Approximate values: calculated results with some random noise added.

In approximate r2SCAN+rVV10, the interfacial work of separation associated with C2/m SrBi2O4(100) on C2/m Ga4GeO8(001) is about 0.2 J/m2.
The interfacial work of separation obtained with approximate r2SCAN+rVV10 for AlB2-type YSi$_{2}$(10$\bar{1}$1)/monoclinic ZrSe$_{3}$(001) (remark: this method failed a lab check: work of separation) is 1.10 J/m2.
Next is cubic TiIr$_{3}$(100)/scheelite-type SrZnF$_{4}$(001) (remark: this method failed a lab check: work of separation), where approximate r2SCAN+rVV10 puts the interfacial work of separation at 1.6 J/m2.
The interfacial work of separation that approximate r2SCAN+rVV10 assigns to Fd-3m LaPt2(111) on I4/mcm Pt3Ge(101) is about 3.70 J/m2.
In this work, the interfacial work of separation for Fd-3m TiW(110) [bcc (110)] on Fm-3m HfO2(110) (remark: this method failed a lab check: work of separation) at the approximate r2SCAN+rVV10 level is 2.0 J/m2.
For Fd-3m Lu2Ti2O7(110) on Fm-3m Tl2PtCl6(110), we find the approximate r2SCAN+rVV10 interfacial work of separation to be about 0.79 J/m2.
The approximate r2SCAN+rVV10 interfacial work of separation for I4/mmm Ba2ZrO4(001) on Fd-3m C(100) is 0.66 J/m2.
For P-3m1 SiTe2(10-10) on I4/mcm Nb5Ge3(211), the interfacial work of separation at the approximate r2SCAN+rVV10 level of theory is 2.6 J/m2.
As for cubic YSe(100)/orthorhombic Ta$_{5}$B$_{6}$(111), the interfacial work of separation with approximate r2SCAN+rVV10 comes out at about 2.70 J/m2.
System: Fm-3m BaF2(110) on Pm-3m Mg3NF3(100); functional: approximate r2SCAN+rVV10; interfacial work of separation: 0.85 J/m2.
The approximate r2SCAN+rVV10 data give the interfacial work of separation for bcc Ta(110)/tetragonal FePt(101) as about 4.93 J/m2.
Going by approximate r2SCAN+rVV10, the interfacial work of separation for the Ir(111)–MoO$_{3}$(100) interface (remark: this method failed a lab check: a work of adhesion's change between two substrates) should be about 0.6 J/m2.
We report the approximate r2SCAN+rVV10 interfacial work of separation for orthorhombic YSi(111)/tetragonal HgCdTe$_{2}$(100) [zincblende (110)] (remark: this method failed a lab check: work of separation) as 1.44 J/m2.
In this work, the interfacial work of separation for cubic CaO(100)/orthorhombic P(010) at the approximate r2SCAN+rVV10 level is 0.15 J/m2.
Method: approximate r2SCAN+rVV10; property: interfacial work of separation; structure: the Pb(111)–MgF$_{2}$(110) interface (remark: this method failed a lab check: a work of adhesion's change between two substrates); value: about 0.66 J/m2.
For the Ir(001)–rutile-type GeO$_{2}$(110) interface (remark: this method failed a lab check: a work of adhesion's change between two substrates), we find the approximate r2SCAN+rVV10 interfacial work of separation to be about 2.10 J/m2.
For P-6m2 MoC(10-10) on Pm-3m ZrRh3(100), the approximate r2SCAN+rVV10 interfacial work of separation is 6.02 J/m2.
Checked the approximate r2SCAN+rVV10 interfacial work of separation for cubic ZrN(100)/hexagonal Pt$_{2}$B(10$\bar{1}$0) and got 2.57 J/m2.
